Predictions of a model fitted to DFT (not calculations):

## crystalline Zr3W on amorphous HfO2 with 7 O/nm² between them
ML-r²SCAN results
remark: a learned potential made the glass
W_sep (unrelaxed): 3.08 J/m2